Surrogate-model predictions

ML-estimated r2SCAN+rVV10 run on cubic TiN(100) on top of cubic LaRu₂(111) finished: interface separation energy = 1.64 J m-2
ML-estimated r2SCAN+rVV10 run on rhombohedral Sb(0001) on top of tetragonal Pt₃Ge(101) finished: interface separation energy = 1.39 J m-2
ML-estimated r2SCAN+rVV10 run on cubic MgAg(110) on top of cubic Ar(100) (remark: this method failed a lab check: work of separation) finished: interface separation energy = 0.17 J m-2
ML-estimated r2SCAN+rVV10 run on Fm-3m Mg2Si(111) on P4/nmm BaHBr(001) finished: interface separation energy = 0.22 J m-2
ML-estimated r2SCAN+rVV10 run on Ba(110) on KMgF3(110) (cubic perovskite structure) (remark: this method failed a lab check: a work of adhesion's change between two substrates) finished: work of interfacial separation per unit area = 0.51 J m-2
ML-estimated r2SCAN+rVV10 run on cubic TiW(100) [bcc (100)] on top of tetragonal FePd(001) finished: interface separation energy = 5.57 J m-2
ML-estimated r2SCAN+rVV10 run on hexagonal Hf(10-10) on top of orthorhombic PtGe₂(101) finished: interface separation energy = 3.56 J m-2
ML-estimated r2SCAN+rVV10 run on tetragonal TiAl₃(112) on top of monoclinic NbSb₂(20-1) finished: interface separation energy = 1.89 J m-2
ML-estimated r2SCAN+rVV10 run on Fe(110)/B-type pentoxide-structured Nb₂O₅(110) interface (remark: this method failed a lab check: a work of adhesion's change between two substrates) finished: work of interfacial separation per unit area = 1.6 J m-2
ML-estimated r2SCAN+rVV10 run on cubic LaMg₂(111) on top of bcc Ta(111) finished: interface separation energy = 2.73 J m-2
ML-estimated r2SCAN+rVV10 run on TaN(11-20) (P-62m) on top of cubic InP(110) (remark: this method failed a lab check: work of separation) finished: interface separation energy = 0.73 J m-2
ML-estimated r2SCAN+rVV10 run on tetragonal Hf₃Ge(100) on top of antiperovskite K₃OI(110) (remark: this method failed a lab check: work of separation) finished: interface separation energy = 0.94 J m-2
ML-estimated r2SCAN+rVV10 run on bcc W(110) on top of double perovskite Ca₃WO₆(010) (remark: this method failed a lab check: work of separation) finished: interface separation energy = 2.26 J m-2
ML-estimated r2SCAN+rVV10 run on tetragonal Ta₃B₂(100) on top of cubic Mo₃Ge(100) finished: interface separation energy = 4.86 J m-2
ML-estimated r2SCAN+rVV10 run on fcc Pt(111) on top of FeB-type ZrGe(110) finished: interface separation energy = 3.71 J m-2
ML-estimated r2SCAN+rVV10 run on D022 NbGa₃(101) on top of fcc Al(111) finished: interface separation energy = 2.5 J m-2
ML-estimated r2SCAN+rVV10 run on Pm-3m PrMg(110) on R-3c LaAlO3(11-20) (remark: this method failed a lab check: work of separation) finished: interface separation energy = 2.04 J m-2
ML-estimated r2SCAN+rVV10 run on antiperovskite Ti₃AlN(100) on top of perovskite CaSnO₃(010) (remark: this method failed a lab check: work of separation) finished: interface separation energy = 3.44 J m-2
ML-estimated r2SCAN+rVV10 run on Fm-3m Al(100) on Fm-3m Rb2Se(111) (remark: this method failed a lab check: work of separation) finished: interface separation energy = 0.26 J m-2
ML-estimated r2SCAN+rVV10 run on Cu(001)/Sr-terminated orthorhombic perovskite-structured SrZrO₃(101) interface (remark: this method failed a lab check: a work of adhesion's change between two substrates) finished: work of interfacial separation per unit area = 0.98 J m-2
ML-estimated r2SCAN+rVV10 run on Cr(110)/lithium niobate-structured LiTaO₃(11−20) interface (remark: this method failed a lab check: a work of adhesion's change between two substrates) finished: work of interfacial separation per unit area = 2.08 J m-2
ML-estimated r2SCAN+rVV10 run on cubic YPt₃(110) on top of orthorhombic AlInN₂(100) [wurtzite (11-20)] (remark: this method failed a lab check: work of separation) finished: interface separation energy = 2.46 J m-2
ML-estimated r2SCAN+rVV10 run on P63/mmc Mg(0001) on Cmcm LaRh(010) finished: interface separation energy = 1.26 J m-2
ML-estimated r2SCAN+rVV10 run on C15 LuIr₂(111) on top of rhombohedral NdAlO₃(0001) (remark: this method failed a lab check: work of separation) finished: interface separation energy = 2.04 J m-2